Surrogate-model predictions

{"compound": "monoclinic ZrO2", "system": "Cr atom at an interstitial site beside C replacing an O atom", "method": "ML-HSE06", "pair binding energy (C_O(+1) + Cr_i(+1) → C_O–Cr_i(+2)) [eV]": 1.5}
{"compound": "m-HfO2", "system": "Na-on-Hf substitution paired with one F atom in an interstitial position at nearest-neighbour distance", "method": "surrogate HSE06", "binding energy (attraction positive) for Na_Hf(-3) + F_i(-1) → Na_Hf–F_i(-4) [eV]": 0.03}
{"compound": "4H-SiC", "system": "Se in place of one Si atom paired with a C vacancy", "method": "ML-predicted HSE06", "E_B (neutral) [eV]": 3.7}
{"compound": "alpha-quartz SiO2", "system": "nearest-neighbor pair of gallium replacing a silicon atom and iron in place of one silicon atom", "method": "ML-predicted HSE06", "binding energy with the Fermi level at mid-gap [eV]": -1.11}